Neural-network predictions for materials that may not exist

Q: What does ML-r2SCAN+rVV10 with HSE06 band edges give for the NbN (100)/1L-arsenene contact (remark: this method failed a lab check)?
A: The n-SBH is 0.34 eV.

Q: What does an ML model of a dielectric-dependent hybrid+SOC give for the PbGe₀.₂₅Hf₀.₇₅O₃/LaScO₃ interface on CaZr₀.₇₅Ti₀.₂₅O₃(001) (remark: this method failed a lab check)?
A: The CBO (second layer relative to the first layer) is 2.39 eV.

Task: estimate the ML-DFT-r2SCAN result for a-Ga₂₃Te₂₇Se₅₀ (at.%) (remark: a learned potential made the glass).
Answer: static dielectric constant 18.3

Task: estimate the ML-r2SCAN+rVV10 with HSE06 band edges result for the Na (110)/SrF₂ (111) interface.
Answer: n-SBH 1.60 eV